Estimates, from a fitted model

Columns: ML-estimated Debye θ [K]; ML-estimated hardness [GPa]
ZrCd is 260 1.59
TiPtP is 330 6.8
Zn2Hg2H2Mo2O11 (Pbcm) is 250 3.15
Sr3NiCoO6 is 370 8.1
LuCo₄Ge₂ is 370 7.8
Li3Cu3As2 is 320 3.01
CsGdO₂ is 280 3.56
CrGeS₃ (R3̄) is 300 3.51
Pb₀.₄₆Sn₀.₃Se₀.₇Te₀.₅₄ is 150 0.83
TiAl0.6Si0.4Co2 is 520 11.4
Ta5Si3Ge is 390 13.4
BaPt₁₃ is 230 1.98
Nd0.9La0.1NiPO (P4/nmm) is 330 5.9
KZn₂BF₂O₃ is 310 4.11
Mo0.5N0.5B2 is 920 25.9
CaY2NiO5 is 450 7.9
BaAg₂SnTe₄ is 140 1.15
Mg₁.₉₆Zn₀.₀₄Si is 560 5.2
Au₀.₅Pt₀.₅Te₂ is 190 1.70
Ba₀.₃₃Sr₀.₆₇Pb₃ is 130 0.92
Ba₂Gd(LiO₂)₄ is 380 4.03
Bi₁.₉₂Al₀.₀₈Cu is 150 2.06
K₂GaSbAu₃ is 150 1.71
GaAu₂Mn is 170 1.67